Calculated results with some random noise added

According to approximate DFT-HSE06, the nitrogen-silicon pair (Nᵢ–Si_Hf) in m-HfO₂ (remark: the host may rearrange around Si_Hf–N_i(-3)) has a trap level E_t − E_v (−/3−) of 3.93 eV.
According to approximate DFT-HSE06, rhenium incorporated on the molybdenum sublattice in molybdenite (MoS₂) (space group P6₃/mmc) (remark: the donor level of Re_Mo is probably too deep; at or just beyond a band edge in HSE06) has a trap level E_t − E_v (0/−) of 1.33 eV.